Approximate values: calculated results with some random noise added.

Turning to migration of the N_O–V_O pair in garnet YAG (q = -1) (remark: At the highest saddle the closed shell isn't the lowest electronic state), the approximate r²SCAN upper bound on the migration barrier (in all three dimensions) amounts to 4.1 eV.
Density functional theory with approximate r²SCAN puts the upper bound on the migration barrier (in all three dimensions) for Ti_i migration in polar orthorhombic hafnium oxide (q = +2, unpaired electrons: 2) (remark: r2SCAN's barrier changed by +0.40 eV from the smaller supercell to the larger, so it may not be converged in the cell's size; If the spin changes on the way, to 0 unpaired electrons, the barrier in r2SCAN could be as low as 2.57 eV) at 3.45 eV.
In approximate r²SCAN, the upper bound on the migration barrier (in all three dimensions) associated with Cr migration by the interstitial mechanism in SiO2 (P3221, α-quartz, charge +2, unpaired electrons: 4) is about 1.4 eV.
Checked the approximate r²SCAN upper bound on the migration barrier (in all three dimensions) for migration of the Mg_Ta–V_Ta pair in WC-type tantalum nitride and got about 4.31 eV.
The upper bound on the migration barrier (within the (1 0 0) plane) for Mo_i migration in θ-alumina (q = +2, unpaired electrons: 2), according to approximate r²SCAN, is 1.55 eV.
In this work, the upper bound on the migration barrier (in all three dimensions) for Sn_i migration in rutile titanium dioxide (q = +4) at the approximate r²SCAN level is 1.90 eV.
The approximate r²SCAN result for the upper bound on the migration barrier (in all three dimensions) of Au_i migration in rhombohedral yttrium oxyfluoride (q = -1) (remark: In r2SCAN a form with the displaced host atom further from the guest, or the host further rearranged, lies up to 0.4 eV below the lowest compact form) is about 2.21 eV.
Based on approximate r²SCAN, the upper bound on the migration barrier (in all three dimensions) for S_i migration in wurtzite aluminum nitride (q = -2) (remark: r2SCAN's barrier changed by +0.35 eV from the smaller supercell to the larger, so it may not be converged in the cell's size) is estimated at 2.04 eV.
Modelling Mn migration by the interstitial mechanism in HfSiO4 (I41/amd, zircon-type, charge +3, unpaired electrons: 4) with approximate r²SCAN, one finds that the upper bound on the migration barrier (in all three dimensions) is about 1.66 eV.
